These calculated values have been blurred a little, so none is exact

1. alpha-quartz SiO2, B on Si's site next to interstitial Li: approximate HSE06 (remark: the host may rearrange around B_Si–Li_i(-2); some electrons of B_Si–Li_i(-2) may be the host's own; B_Si–Li_i(-2) may not be converged) thermodynamic charge transition level (0/-2) from the valence band 6.99 eV
2. SiGe, ordered as zinc blende (the real alloy is random), C_Si-H_i pair: approximate HSE06 (remark: C_Si–H_i can rearrange into a lower defect; C_Si(0) can rearrange into a lower defect) binding energy (positive if they attract) (C_Si(0) + H_i(0) → C_Si–H_i(0)) 1.4 eV
3. monoclinic ZrO2 in P21/c, La at a site normally held by Zr immediately neighbouring Ca occupying one Zr site: approximate HSE06 (remark: the host may rearrange around Ca_Zr–La_Zr(+2); the host may rearrange around Ca_Zr–La_Zr(0)) +2/0 thermodynamic level (from VBM) 0.48 eV
4. bulk hexagonal BN, Al_B-Be_B pair: approximate HSE06 charge transition level (0/-1) below the conduction band minimum 4.88 eV
5. polar orthorhombic HfO2, complex of a Mg atom occupying a Hf site and a Ta_Hf substitution: approximate HSE06 (remark: the host may rearrange around Mg_Hf–Ta_Hf(+2); the host may rearrange around Mg_Hf–Ta_Hf(+1); a lower state of Mg_Hf–Ta_Hf(+2) may be missing) transition level above valence band (+2/+1) 0.23 eV
6. 4H-SiC in P63mc, single P atom replacing C and the H_i defect side by side: approximate HSE06 complex binding energy, P_C(+1) + H_i(-1) → P_C–H_i(0) 0.85 eV
7. bulk 2H-MoS2, complex of O occupying one S site and the Nb-on-Mo substitution at nearest-neighbour separation: approximate HSE06 Fermi-level-dependent binding energy at the conduction band's bottom 0.16 eV
8. bixbyite In2O3, Mo on the In sublattice in the first coordination shell of one F atom in place of a host O atom: approximate HSE06 binding energy (attraction positive) for F_O(+1) + Mo_In(+3) → F_O–Mo_In(+4) -1.05 eV
9. beta-Ga2O3, single Ga interstitial with the S-on-O substitution as its nearest neighbour: approximate HSE06 (remark: at or just beyond a band edge in HSE06) thermodynamic +1/-1 level above the valence band 4.93 eV
10. α-Al2O3 in R-3c, Ga at a site normally held by Al as a nearest neighbour of N substituting for O: approximate HSE06 (remark: Ga_Al–N_O(+4) may not be converged; N_O(+4) may not be converged) equilibrium binding energy at the valence band's top 0.12 eV
11. Y3Al5O12, mobile interstitial Cl carrying total charge +1, garnet: approximate r2SCAN migration energy (in all three dimensions) 1.4 eV
12. InGaZnO4 in P2/m, zinc vacancy beside tungsten replacing an indium atom, an ordered alloy: approximate HSE06 (remark: W_In(+3) may not be converged) binding energy at E_F = mid-gap 2.6 eV
13. HfSiO4, interstitial Na in charge state +1, zircon-type: approximate HSE06 migration energy (along [0 0 1]) 0.06 eV
14. wurtzite BeO, Be monovacancy adjacent to F substituting for O: approximate HSE06 fixed-charge binding energy for F_O(-1) + v_Be(-2) → F_O–v_Be(-3) 0.05 eV
15. Y2O3 in Ia-3, C migration by the interstitial mechanism, bixbyite, charge +4: approximate r2SCAN activation energy for migration (in all three dimensions) 2.16 eV
16. zinc-blende InP, 1NN complex of the Be_In substitutional defect with C on the P sublattice: approximate HSE06 binding energy (positive if they attract) (Fermi level at mid-gap) -0.61 eV
17. rhombohedral LaAlO3, +1 state of Na in interstitial configuration: approximate r2SCAN activation energy for migration (in all three dimensions) 1.42 eV
18. hexagonal La2O3, Al_La substitutional defect adjacent to one Al atom in place of a host La atom: approximate HSE06 (remark: some electrons of Al_La–Al_La(-2) may be the host's own) 0/-2 transition level relative to the CBM (downward) 0.6 eV
19. 2H-AlN, first-neighbour pair formed by the Y-on-Al substitution and the Y_Al substitutional defect: approximate HSE06 binding energy for E_F pinned at mid-gap -0.49 eV
20. litharge-type SnO, nearest-neighbour pair of the V_O defect and the N_O substitutional defect: approximate HSE06 stabilization energy of the pair in N_O(-1) + v_O(0) → N_O–v_O(-1) -0.15 eV
21. bixbyite Sc2O3, Mg_Sc-N_O pair: approximate HSE06 binding energy (positive if they attract) (Mg_Sc(-1) + N_O(+4) → Mg_Sc–N_O(+3)) 1.72 eV
22. rutile SnO2, 1NN complex of Al on the Sn sublattice with In on the Sn sublattice: approximate HSE06 (remark: the host may rearrange around Al_Sn–In_Sn(+1)) transition level above valence band (+1/0) 1.12 eV
23. β-Si3N4, complex of a H atom at an interstitial site and a H interstitial: approximate HSE06 position of the +2/0 level above the VBM 1.23 eV
24. zinc-blende GaAs in F-43m, B at a site normally held by Ga directly beside a vacancy left by a missing Ga atom: approximate HSE06 (remark: B_Ga–v_Ga can rearrange into a lower defect) ε(-2/-3) above the valence band maximum 1.37 eV
25. zircon, ZrSiO4, F at a site normally held by O directly beside Al on the Si sublattice: approximate HSE06 binding energy with pair and constituents neutral 6.46 eV
26. 2H-WSe2, Cl on Se's site next to Cl on Se's site: approximate HSE06 (remark: Cl_Se–Cl_Se(+2) has its parts in two layers) position of the +2/0 level above the VBM 0.73 eV
27. MgO in Fm-3m, one Li atom in place of a host Mg atom adjacent to a single Mg vacancy: approximate HSE06 (remark: the host may rearrange around Li_Mg–v_Mg(+1)) E(+1/0) − E_VBM 0.1 eV
28. anatase (TiO2), Al occupying one Ti site next to the Mg-on-Ti substitution: approximate HSE06 (remark: the host may rearrange around Al_Ti–Mg_Ti(0)) location of ε(0/-3) above the valence band edge 1.6 eV
29. InGaAs2 in P-4m2, Mn interstitial carrying total charge +2, ordered zinc-blende, unpaired electrons: 5: approximate HSE06 migration energy (within the (0 0 1) plane) 0.79 eV
30. wurtzite GaN in P63mc, F interstitial with the Sc-on-Ga substitution as its nearest neighbour: approximate HSE06 (remark: Sc_Ga–F_i can rearrange into a lower defect; F_i can rearrange into a lower defect) stabilization energy of the pair in Sc_Ga(0) + F_i(-1) → Sc_Ga–F_i(-1) 0.57 eV
31. silicon, diffusing Pd interstitials with charge 0: approximate r2SCAN migration barrier (in all three dimensions) 0.12 eV
32. Cu2O in Pn-3m, Sb on interstitial sites with charge +1, cuprite: approximate HSE06 (remark: The lowest form's or the saddle's largest moves, in the smaller cell and then in HSE06, add up to over 0.8 Å, so HSE06's value is less sure; In HSE06, in the smaller cell, the end of a hop relaxed to below the form that HSE06's barrier counts from, so that barrier may be too low by about 0.2 eV) energy barrier for diffusion (excluding formation) (in all three dimensions) 0.57 eV